formula  symmetry  case  method  energy to exchange two nearby atoms [eV]
VFe2O5  #36  iron–vanadium anti-site defect pair, charge: 0  ML-r²SCAN+U  0.56
NaCaLaBr6  P-31c  Ca and La on each other's sites, charge: 0  ML-r²SCAN+rVV10  0.46
Au2Ta  #139  Au–Ta exchange defect, charge: 0  ML-r2SCAN meta-GGA  1.92
PtGeO4  I41md  Ge and Pt on each other's sites, charge: 0  ML-r²SCAN+U  -0.02
Ce7YO12  I212121  Ce and Y on each other's sites, charge: 0  ML-r2SCAN meta-GGA  -0.21
BeBaH2F2  #62  Ba–F exchange defect, charge: 0  ML-r²SCAN+rVV10  7.08
InSc4AsSe7S2  #147  S–Se exchange defect, charge: 0  ML-r2SCAN meta-GGA  -0.07
Cu2RuGe  F-43m  Ru and Cu on each other's sites, charge: 0  ML-r2SCAN meta-GGA  0.29
NiZr3  #63  Zr–Ni exchange defect, charge: 0  ML-r2SCAN meta-GGA  1.89
ZnYAsO  #166  Y–Zn exchange defect, charge: 0  ML-r2SCAN meta-GGA  4.29
BiNiCo6O16  #13  Bi–Co exchange defect, charge: 0  ML-r²SCAN+rVV10  2.05
LaRh2Cu4  I4/mmm  La and Rh on each other's sites, charge: 0  ML-r2SCAN meta-GGA  2.79
Zn4Se3S  P-43m  S and Se on each other's sites, charge: 0  ML-r2SCAN meta-GGA  -0.05
FeB2  Pmmn  Fe and B on each other's sites, charge: 0  ML-r2SCAN meta-GGA  4.02
Ir2Mo3Ni  #227  Mo–Ni exchange defect, charge: 0  ML-r2SCAN meta-GGA  0.86
Pd2BaTe2  #129  Te–Pd exchange defect, charge: 0  ML-r2SCAN meta-GGA  2.30
Sr4Nb2O9  P21/c  Sr and Nb on each other's sites, charge: 0  ML-r2SCAN meta-GGA  2.99
Ca4CrSb2O4  P4/n  Sb and Ca on each other's sites, charge: 0  ML-r²SCAN+rVV10  4.14
AgZn2InTe4  I-42m  In and Zn on each other's sites, charge: 0  ML-r²SCAN+rVV10  0.13
NaInBiSb3  P21/c  Na and Bi on each other's sites, charge: 0  ML-r²SCAN+rVV10  0.59
Bi8Se9S3  #2  S–Se exchange defect, charge: 0  ML-r²SCAN+rVV10  -0.01
Zr5MgP6  #12  P–Mg exchange defect, charge: 0  ML-r2SCAN meta-GGA  5.00
MoNa5O4N  #2  Mo–N exchange defect, charge: 0  ML-r²SCAN+U  6.12
Au2YLaSi2  #164  Y–Au exchange defect, charge: 0  ML-r2SCAN meta-GGA  3.59